Estimated by a model fitted to DFT

Q: What does surrogate r²SCAN+rVV10 give for a film of MgF2 (101) [P42/mnm] on Te2O5 (001) [P21]?
A: The work of separation is 0.98 J/m².